NbCu₂KS₄ (Ama2), Vac_Cu center by ML-DD-RSH-CAM (remark: further charges may be stable) => (+1/0) defect level above the top of the valence band 0.35 eV